Estimated by a model fitted to DFT

Q: What does ML-r²SCAN+rVV10 give for tetragonal BaMoO₄(001) covered by cubic Cu₃TaS₄(100)?
A: The work of separation is 0.83 J/m².

Q: What does ML-r²SCAN+rVV10 give for tetragonal BaMoO₄(101) covered by cubic ZrRu(110) (remark: this method failed a lab check: work of separation)?
A: The work of separation is 1.1 J/m².

Q: What does ML-r²SCAN+rVV10 give for Fm-3m Yb(110) on Fm-3m TiN(100)?
A: The work of separation is 1.26 J/m².

Q: What does ML-r²SCAN+rVV10 give for P-3m1 Ta2C(0001) on Fm-3m Co(110)?
A: The work of separation is 4.73 J/m².

Task: estimate the ML-r²SCAN+rVV10 result for rhombohedral RbTbSe₂(101̄4) covered by hexagonal BeO(101̄0).
Answer: work of separation 0.7 J/m²

Q: What does ML-r²SCAN+rVV10 give for P63/mmc La(0001) on R-3m Ba3P2O8(0001) (remark: this method failed a lab check: work of separation)?
A: The work of separation is 0.6 J/m².

Task: estimate the ML-r²SCAN+rVV10 result for orthorhombic MgGeN₂(100) covered by cubic ScSb(100) (remark: this method failed a lab check: work of separation).
Answer: work of separation 1.37 J/m²

Q: What does ML-r²SCAN+rVV10 give for hexagonal ScB₂(0001) covered by orthorhombic TiSi(001)?
A: The work of separation is 3.85 J/m².